Estimates, from a fitted model

Columns: ML-estimated band gap [electron-volts]; ML-estimated heat of formation [eV/at.]; ML-estimated incompressibility [GPa]; ML-estimated volume per atom V₀ [Å³]; ML-estimated thermal conductivity [W m⁻¹ K⁻¹]
CsGdCd₀.₉₇Hg₀.₀₃Se₃: 2.7 -1.55 25.8 31.5 0.76
copper(II) gallate: 2.7 -1.85 181 10.30 6.2
Fd-3m C0.92N0.08: 3.3 0.06 205 7.50 174
Sc₁.₉Fe₀.₁O₃: 4.1 -3.81 184 11.91 9.0
K3Sb0.3In1.7Cl9: 3.5 -1.70 15.3 28.5 0.71
La2GaCuS5: 2.1 -1.70 78 20.9 1.14
PPbClO₂: 3.8 -1.73 43.0 17.83 1.02
VIO: 1.7 -1.72 33.3 20.6 4.06
Ba₂CuAg₃S₅: 1.2 -1.00 51 22.7 0.402
SrHo₂Cd₂Sb₂As₂: 0.56 -0.94 52 26.8 1.07
K3Ga3Sn7S20: 2.6 -0.81 24.8 25.6 1.12
CuAuSeI: 1.4 -0.15 36.2 25.3 0.85
Mn₂CoO₄: 1.8 -1.85 172 10.64 5.2
K₆Ta₂.₁₇Nb₁.₈₃S₂₂: 1.9 -0.99 19.6 25.3 0.97
AsCCu₂H₄SbS₃: 1.8 -0.13 27.5 15.74 1.17
NbScTe₂O₈: 3.6 -2.22 59 13.79 1.36
LiBi3Se5: 0.37 -0.49 41.5 26.7 0.75
H₈C₂S₂I₃Br₀.₇₅Cl₀.₂₅N₄: 2.9 -0.12 10.5 17.24 1.21
Sr₂CuCd₂(SO)₂: 2.1 -1.72 68 18.15 2.03
DyLu3Se6: 1.6 -2.03 62 25.8 1.40
Ga₁.₈₈Cu₀.₁₂Se₂.₉: 1.9 -0.77 44.9 24.4 2.24
Na₂Cd₃(SeO₃)₄: 4.8 -1.30 43.3 14.82 1.38
Cr₂S₀.₃Se₂.₇: 0.77 -0.72 66 19.09 2.47
Be₂VP₂HO₉: 3.1 -2.57 73 10.39 3.74